Surrogate-model predictions

compound	functional	remark	W_sep [J m-2]
film of NiAl(110) on Mg-terminated KMgF3(001)	surrogate r²SCAN+rVV10	this method failed a lab check: a work of adhesion's change between two substrates	0.6
P63/mmc Co(10-10) on I4/mmm La2O2Te(102)	surrogate r²SCAN+rVV10	this method failed a lab check: work of separation	1.3
Pm-3m Ca3PN(110) on Pm-3m LaAlO3(110)	surrogate r²SCAN+rVV10	-	0.9
film of Os(0001) on polar orthorhombic hafnia-type HfO2(110)	surrogate r²SCAN+rVV10	this method failed a lab check: a work of adhesion's change between two substrates	1.9